{"compound": "Mg2ScAlO5", "space_group": "Cmcm", "system": "vacancy-mediated Al self-diffusion, ion charge: 3, path: the easiest", "method": "ML-r²SCAN on a learned potential's paths", "migration barrier [eV]": 1.89}
{"compound": "LiTiAsSe", "space_group": "R3m", "method": "ML-DFT (r2SCAN)", "compression modulus [GPa]": 59}
{"compound": "V3Pd/6H-SiC(0001) metal-semiconductor junction", "method": "ML-r²SCAN with HSE06 band edges", "remark": "this method failed a lab check", "φBn [eV]": 0.73}
{"compound": "RhSnP(102) slab", "space_group": "P2_12_12_1", "method": "ML-RPBE", "RPBE ΔE_ads(*H) [eV]": -0.19}
{"compound": "Ce2Ag4Mo4Se5S9", "space_group": "P-1", "system": "neutral Ag monovacancy, Ag-rich", "method": "ML-r²SCAN+rVV10", "ΔEf [eV]": 0.63}
{"compound": "Mo3Sb4AsTe2", "space_group": "I4/mmm", "system": "Sb on Te's site", "method": "ML-hybrid DFT (HSE06)", "remark": "further charges may be stable", "(1−/0) acceptor level above the valence band [eV]": 0.04}
{"compound": "Ac4Bi6Te5F20", "space_group": "P1", "method": "ML-PBE0", "predicted bandgap energy [eV]": 2.38}
{"compound": "CaAl2/AlSb(001) metal-semiconductor junction", "method": "ML-r²SCAN with HSE06 band edges", "remark": "this method failed a lab check", "φBn [eV]": 0.65}
{"compound": "ScAgO2", "space_group": "Pnma", "method": "ML-hybrid DFT (HSE06)", "predicted bandgap energy [eV]": 3.12}
{"compound": "melt-quenched amorphous Sb0.6Te0.34S0.06", "method": "ML-DFT (r2SCAN)", "remark": "a learned potential made the glass", "static k value": 41.8}
{"compound": "ZnMnIn2F6", "space_group": "Cm", "method": "ML-hybrid DFT (HSE06)", "ε∞": 3.33}
{"compound": "ZrO2–largely disordered Ti3Re interface", "method": "ML-DFT (r2SCAN)", "remark": "a learned potential made the glass", "work of adhesion Wad for rigid separation [J/m²]": 4.74}